Compound  Space group  Case  Method  COOH adsorption energy (RPBE) [eV]
Sn5Sb5Ir12  C2221  (101) facet  ML-RPBE  -0.90